These calculated values have been blurred a little, so none is exact

4H-SiC, substitutional chlorine impurity at the carbon site complexed with a substitutional vanadium impurity at the silicon site by approximate DFT-HSE06 -> binding energy for Cl_C× + vanadium_Si′ → (Cl_C–vanadium_Si)′ (energy cost of separating the pair) 0.89 eV
β-Si3N4, nearest-neighbor pair of C substituting for N and a B atom occupying a Si site by approximate HSE06 -> energy gain upon B_Si(-1) + C_N(-1) → B_Si–C_N(-2) -0.74 eV